Machine-learning estimates, not calculations

3C-silicon carbide, F$_{\mathrm{i}}$ diffusion, 1+ charge state; estimated r2SCAN; migration barrier: 2.34 eV
zinc-blende ZnSe in F-43m, N on Se's site next to interstitial O; ML-HSE06 (remark: shallow levels aren't counted); transition level above valence band (0/-1): 0.71 eV
quartz (silica) in P3$_2$21, Fe$_{\mathrm{i}}$–N$_{\mathrm{i}}$ pair; estimated HSE06; binding energy (positive if they attract) (Fe_i(+1) + N_i(+1) → Fe_i–N_i(+2)): -0.04 eV
rhombohedral lithium tantalate, S$_{\mathrm{i}}$ diffusion, 2- charge state; surrogate HSE06; migration barrier: 1.08 eV
2H-molybdenum disulfide, Ga$_{\mathrm{Mo}}$–Nb$_{\mathrm{Mo}}$ pair; surrogate HSE06 (remark: shallow levels aren't counted); transition level above valence band (-2/-3): 0.96 eV
wurtzite gallium nitride in P6$_3$mc, Sn$_{\mathrm{Ga}}$–Zr$_{\mathrm{Ga}}$ pair; ML-estimated HSE06; binding energy (positive if they attract) (Fermi level at the valence band's top): -0.45 eV
hexagonal lanthanum oxide, Zr$_{\mathrm{La}}$–Co$_{\mathrm{i}}$ pair; ML-estimated HSE06; binding energy (positive if they attract) (Zr_La(+1) + Co_i(-1) → Zr_La–Co_i(0)): 0.73 eV
w-aluminum nitride, Fe$_{\mathrm{Al}}$–Si$_{\mathrm{N}}$ pair; ML-predicted HSE06 (remark: shallow levels aren't counted); transition level above valence band (+4/+3): 0.46 eV
rutile germanium dioxide in P4$_2$/mnm, As$_{\mathrm{Ge}}$–Cr$_{\mathrm{i}}$ pair; ML-HSE06; binding energy (positive if they attract) (As_Ge(+1) + Cr_i(0) → As_Ge–Cr_i(+1)): 0.88 eV
zincblende aluminum arsenide, Cl$_{\mathrm{As}}$–Fe$_{\mathrm{Al}}$ pair; ML-HSE06; binding energy (positive if they attract) (Cl_As(+2) + Fe_Al(0) → Cl_As–Fe_Al(+2)): 0.46 eV
monoclinic zirconia in P2$_1$/c, Sc$_{\mathrm{Zr}}$–Na$_{\mathrm{i}}$ pair; ML-predicted HSE06 (remark: shallow levels aren't counted); transition level above valence band (+1/0): 0.4 eV
diamond-cubic Ge in Fd-3m, interstitial Be next to interstitial F; ML-estimated HSE06; binding energy (positive if they attract) (Be_i(0) + F_i(-1) → Be_i–F_i(-1)): 0.47 eV
alpha-alumina in R-3c, Li$_{\mathrm{Al}}$–Be$_{\mathrm{i}}$ pair; ML-HSE06; binding energy (positive if they attract) (between neutral defects): 11.94 eV
garnet YAG, W$_{\mathrm{i}}$ diffusion, 2+ charge state; ML-r2SCAN; migration barrier: 1.34 eV
sinoite (disilicon dinitride oxide), Cl$_{\mathrm{N}}$–O$_{\mathrm{N}}$ pair; ML-estimated HSE06; binding energy (positive if they attract) (Fermi level at mid-gap): 0.09 eV
ordered zincblende Si$_{0.5}$Ge$_{0.5}$, interstitial vanadium diffusion, 1+ charge state; ML-estimated HSE06; migration barrier: 1.02 eV